Estimated by a model fitted to DFT

crystal; method; remark; work of interfacial separation [J/m^2]
CdO (100)/BAs (110); ML-r²SCAN+rVV10; -; 1.44
YNi2 (111)/Sn (100); ML-r²SCAN+rVV10; -; 2.8
Rh (111)/Nb2C (100); ML-r²SCAN+rVV10; -; 4.38
NdCd (111)/hexagonal MoS2 (0001); ML-r²SCAN+rVV10; this method failed a lab check: work of separation; 1.53
MgPd (110)/La2Zr2O7 (110); ML-r²SCAN+rVV10; this method failed a lab check: work of separation; 0.77
WSi2 (101)/ZrB2 (11-20); ML-r²SCAN+rVV10; -; 3.55
Pa-3 PdSb2(100) on P6222 NbSi2(10-10); ML-r²SCAN+rVV10; -; 2.13
Ir (110)/PtSn2 (110); ML-r²SCAN+rVV10; -; 3.54
YOF (01-12)/RbDyO2 (10-14); ML-r²SCAN+rVV10; -; 1.03
PdAs2 (110)/orthorhombic SrZrO3 (001); ML-r²SCAN+rVV10; this method failed a lab check: work of separation; 1.14
Dy (10-11)/TaB (010); ML-r²SCAN+rVV10; -; 3.88
Cmcm YSi(010) on C2/m TaAs2(20-1); ML-r²SCAN+rVV10; -; 2.3